{"compound": "As2Se2S", "space_group": "Pnma, orthorhombic", "system": "temperature: 300", "method": "ML-r2SCAN+rVV10", "average lattice thermal conductivity κL at 300 K without isotope scattering (Boltzmann transport equation, r2SCAN) [W/mK]": 1.24}
{"compound": "Ba3LaYS6", "space_group": "R-3c, rhombohedral", "system": "T = 300 K", "method": "ML-r2SCAN+rVV10", "isotopically pure lattice thermal conductivity [W/mK]": 1.99}